Rough figures, taken from calculations and perturbed at random

ferroelectric orthorhombic HfO2, pair made of F incorporated on the O sublattice and Mg incorporated on the Hf sublattice (FO–MgHf)
functional: approximate HSE06
remark: the host may rearrange around F_O–Mg_Hf(+2); a lower state of F_O–Mg_Hf(+2) may be missing; the host may rearrange around F_O–Mg_Hf(+1)
(2+/+) double donor level above the valence band: 0.66 eV